The following values are all machine-learning estimates of the named functional's results, rather than calculations or measurements. Some random noise has been added.

When As occupying one Si site at an interface site in the V/SiGe (110) stack (remark: an idealized interface) is treated with estimated r²SCAN, the dopant segregation energy (positive if the dopant prefers the semiconductor interior to every interface site) is -1.0 eV.
Method: estimated r2SCAN+rVV10; property: impurity-modified work of separation; structure: a layer of Au (001) on a substrate of IrO2 (100) with Al impurities at 9.4e14 cm⁻² sandwiched between them (remark: this method has passed no lab check, and failed one on pairs that react); value: 2.6 J m-2.
System: an interface between AuZn and Ge (001) containing Mg occupying one Ge site (remark: an idealized interface); functional: estimated r²SCAN; dopant segregation energy (positive if the dopant prefers the semiconductor interior to every interface site): -2.0 eV.
Evaluating the E<sub>bind</sub> for neutral defects (isolated defects minus complex) for Ta on Ge's site next to interstitial Ag in diamond-cubic Ge (Fd-3m) with estimated HSE gives 0.7 eV.
For a vacancy whose nearest neighbours include two B and two Sn in diamond cubic elemental silicon (remark: all defects neutral), the cumulative binding energy expected from estimated HSE is 3.18 eV.
Applied to the Mo interstitial sitting between the In0.9P0.1O1.6 film and the Si (001) surface (remark: an idealized interface; a learned potential made the glass), estimated r²SCAN gives the dopant segregation energy (positive if the dopant prefers the semiconductor interior to every interface site) as about 0.1 eV.
The estimated HSE number for the association energy for neutral pair from neutral constituents (isolated defects minus complex) of a defect pair of the B self-interstitial and interstitial Pt in zinc-blende BAs is 1.8 eV.
Density functional theory with estimated HSE puts the interstitial trapping energy for an interstitial W atom trapped by the InV cluster in Ge (remark: all defects neutral) at about 2.38 eV.
The entry for interstitial Ag at the interface of Si (111) with an overlayer of Ir2Si (remark: an idealized interface) records the estimated r²SCAN minimum segregation energy (interface minus semiconductor interior, at the most favourable site) as about -2.9 eV.
Result for Zn on a host lattice site at the interface of Mo on Ge (110) (remark: an idealized interface), estimated r²SCAN level, segregation energy per atom (most stable interface position minus a position inside the semiconductor): -0.8 eV.
The association energy (energy released on pairing) for neutral defects obtained with estimated HSE for the complex formed by La on the Si site and P on the Ge site in zincblende SiGe (F4̄3m, modeled as an ordered alloy) is about 2.20 eV.
The estimated HSE data give the association energy (neutral pair from neutral constituents, positive = bound) for As on B's site next to interstitial Fe in BN (F-43m) as 0.9 eV.
Turning to the CuAu (101)/C49-type TiSi2 (010) boundary decorated with 0.20 ML of Si (remark: not checked against measurements), the estimated r²SCAN work of adhesion (energy per area to part the interface into relaxed surfaces, leaving the impurity where the energy is lower) amounts to about 2.1 J m-2.
Q: What is the estimated HSE Eb for neutral defects (positive if bound) for a Ga vacancy defect neighboring In replacing Ga (VGa–InGa) in gallium(III) arsenide (GaAs)? A: -0.14 eV.
Method: estimated HSE; property: E_bind (energy released on pairing) for neutral defects; structure: the H–Ru complex (H(i)–Ru(i)) in GaP; value: 2.13 eV.
